Estimated by a model fitted to DFT

We ran surrogate HSE06 on the complex formed by a Ge atom occupying a Si lattice site and a Fe interstitial defect in 4H-SiC and found that its pair binding energy (positive means attraction) for (Ge$_{Si}$–Fe$_{i}$)$^{0}$ formed from Ge$_{Si}^{0}$ + Fe$_{i}^{0}$ is 0 eV.

We ran ML-estimated HSE06 on the complex formed by a C atom occupying an O lattice site and a Si atom occupying a Ge lattice site in alpha-quartz GeO$_2$ and found that its pair binding energy (positive means attraction) for neutral pair from neutral constituents is -0.4 eV.

We ran ML-estimated HSE06 on Zr on Hf's site next to interstitial Co in monoclinic HfO2 (space group P21/c) and found that its pair binding energy (positive means attraction) for (Zr$_{Hf}$–Co$_{i}$)$^{2-}$ formed from Zr$_{Hf}^{-}$ + Co$_{i}^{-}$ is 0.15 eV.

We ran ML-HSE06 on Ta on Ga's site next to interstitial Fe in zinc-blende GaP (space group F-43m) and found that its pair binding energy (positive means attraction) for (Ta$_{Ga}$–Fe$_{i}$)$^{0}$ formed from Ta$_{Ga}^{0}$ + Fe$_{i}^{0}$ is 0.46 eV.

When Cu on Al's site next to Ga on Al's site in zinc-blende AlAs (space group F-43m) is calculated with ML-estimated HSE06, the pair binding energy (positive means attraction) for E$_F$ = E$_v$ + E$_g$/2 is -0.02 eV.

We ran ML-estimated HSE06 on the complex formed by an Al atom occupying an In lattice site and a Cu interstitial defect in ZB InP and found that its pair binding energy (positive means attraction) for neutral pair from neutral constituents is 0.06 eV.

When the complex formed by a Sc atom occupying a Zr lattice site and a Na interstitial defect in HfZrO$_4$ (space group Pc) (alloy with ordered site occupancy) is calculated with ML-predicted HSE06, the pair binding energy (positive means attraction) for neutral pair from neutral constituents is 5.02 eV.

We ran ML-predicted HSE06 on Cu on Ga's site next to interstitial Ni in beta-Ga2O3 (space group C2/m) and found that its pair binding energy (positive means attraction) for neutral pair from neutral constituents is 3.81 eV.